Read every value below as a machine-learned estimate of what the stated method would give, not as a calculation or measurement. Some random noise has been added.

Modelling an interface between LaZn4 and Si(001) containing the Mo interstitial (remark: an idealized interface) with estimated r2SCAN, one finds that the bulk-to-interface segregation energy is about -2.1 eV.
For a system consisting of H on O's site next to Si on O's site in monoclinic HfO2 (P21/c), the estimated HSE06 binding energy (positive if they attract) (between neutral defects) is -0.34 eV.
Note that the estimated r2SCAN+rVV10 work of separation (relaxed, with the impurity staying on whichever surface gives the lower energy) for an overlayer of Cd(0001) on B-terminated NbB2(0001) (aluminium diboride structure) with C at a dose of 8.6e14 cm^-2 at the buried interface (remark: this method has passed no lab check, and failed one on pairs that react) is 1.1 J m⁻².
Modelling a monovacancy with four Zn substituted in its first shell in diamond cubic Si (Fd-3m) after capturing the C interstitial with estimated HSE06, one finds that the interstitial binding energy (relative to the existing neutral cluster and a distant neutral interstitial, positive if bound) is 3.6 eV.
Applied to the interface between Co(0001) and CaF2(111) (fluorite structure) containing 9.2 Mn atoms per square nanometre (remark: not checked against measurements), estimated r2SCAN gives the relaxed separation energy per unit area as about 0.5 J m⁻².
Result for In(101)/RhSi(110) (FeSi structure) with an amount of O equivalent to 1.20 ML between film and substrate (remark: this method has passed no lab check, and failed one on pairs that react), estimated r2SCAN+rVV10 level, relaxed interfacial work of separation: 2.48 J m⁻².
We consider an added Zn atom on top of the layer directly beside vanadium at a site normally held by Mo in single-layer MoS2, for which the estimated HSE06 pair dissociation energy (energy needed to split the neutral pair into isolated neutral defects) is 1.6 eV.
Estimated HSE06 puts the pairing energy (energy cost of separating the pair) for neutral pair from neutral constituents for a pair made of a missing Ge atom and a Mn atom occupying a Si lattice site in zinc-blende SiGe (long-range-ordered alloy) at 2.0 eV.
The relaxed adhesion energy (work per area to split the interface, minimized over which surface keeps the impurity) for an overlayer of Pb(001) on LiNbO3(11-20) (lithium niobate structure) with 4.9e14 atoms/cm² of H at the buried interface (remark: not checked against measurements), according to estimated r2SCAN, is 0.1 J m⁻².
Note that the estimated r2SCAN work of adhesion (energy per area to part the interface into relaxed surfaces, leaving the impurity where the energy is lower) for a film of Mo(110) on Sr-terminated SrZrO3(101) (orthorhombic perovskite structure) with 13.4 S atoms per square nanometre at the interface (remark: not checked against measurements) is 0.6 J m⁻².
Estimated HSE06 | Y(Si)-S(Si) in zinc-blende SiGe (#216, ordered alloy structure) | pair binding energy for neutral pair from neutral constituents (positive if bound) | 0.8 eV
Our estimated r2SCAN estimate of the work of separation (relaxed separated slabs minus the joined interface, per unit area, with the impurity on its preferred side) for Ni(001) on Al2O3(11-20) (corundum structure) with 12.6 atoms of C per square nanometre between them (remark: not checked against measurements) is 0.07 J m⁻².
